Estimated by a model fitted to DFT

{"formula": "Fm-3m TbAs(100) on P42/mnm RuO2(110)", "xc": "surrogate r2SCAN+rVV10", "work of separation [J/m²]": 2.3}
{"formula": "tetragonal TiAl(110) on a trigonal Hf2N2S(01-11) substrate", "xc": "surrogate r2SCAN+rVV10", "remark": "this method failed a lab check: work of separation", "work of separation [J/m²]": 1.7}
{"formula": "film of In(101) on Si-terminated CoSi(111)", "xc": "surrogate r2SCAN+rVV10", "remark": "this method has passed no lab check, and failed one on pairs that react", "work of separation [J/m²]": 2.2}
{"formula": "cubic LaZn(111) on a hexagonal Nb4AlC3(0001) substrate", "xc": "surrogate r2SCAN+rVV10", "work of separation [J/m²]": 2.9}
{"formula": "Fm-3m Co2MnSi(110) on P213 ZrOS(100)", "xc": "surrogate r2SCAN+rVV10", "remark": "this method failed a lab check: work of separation", "work of separation [J/m²]": 1.9}
{"formula": "rhombohedral La4Ti3O12(10-14) on a tetragonal BiOCl(001) substrate", "xc": "surrogate r2SCAN+rVV10", "work of separation [J/m²]": 0.4}
{"formula": "cubic MgSe(100) on a tetragonal ZnGeP2(100) substrate", "xc": "surrogate r2SCAN+rVV10", "work of separation [J/m²]": 0.7}
{"formula": "hexagonal RhTe(10-10) on a tetragonal AgGaS2(101) substrate", "xc": "surrogate r2SCAN+rVV10", "remark": "this method failed a lab check: work of separation", "work of separation [J/m²]": 0.5}
{"formula": "cubic CuAu3(100) on an orthorhombic LaInO3(100) substrate", "xc": "surrogate r2SCAN+rVV10", "remark": "this method failed a lab check: work of separation", "work of separation [J/m²]": 1.4}
{"formula": "cubic LaMg(110) on a tetragonal PbTiO3(210) substrate", "xc": "surrogate r2SCAN+rVV10", "remark": "this method failed a lab check: work of separation", "work of separation [J/m²]": 2.6}
{"formula": "hexagonal Re(10-11) on a trigonal Ag2BaS2(0001) substrate", "xc": "surrogate r2SCAN+rVV10", "remark": "this method failed a lab check: work of separation", "work of separation [J/m²]": 2}
{"formula": "tetragonal Mn2Au(103) on a cubic ScN(100) substrate", "xc": "surrogate r2SCAN+rVV10", "remark": "this method failed a lab check: work of separation", "work of separation [J/m²]": 1.6}
{"formula": "cubic CoSi2(111) on a hexagonal ZnO(0001)B substrate", "xc": "surrogate r2SCAN+rVV10", "remark": "this method failed a lab check: work of separation", "work of separation [J/m²]": 2.4}
{"formula": "tetragonal Mo2N(001) on a cubic RbBr(100) substrate", "xc": "surrogate r2SCAN+rVV10", "remark": "this method failed a lab check: work of separation", "work of separation [J/m²]": 0.5}
{"formula": "C2/m Ni3Sn4(001) on P6/mmm VB2(10-12)", "xc": "surrogate r2SCAN+rVV10", "work of separation [J/m²]": 3.3}
{"formula": "I4/mmm Hf3Te2(001) on I41/amd Sn(110)", "xc": "surrogate r2SCAN+rVV10", "work of separation [J/m²]": 0.4}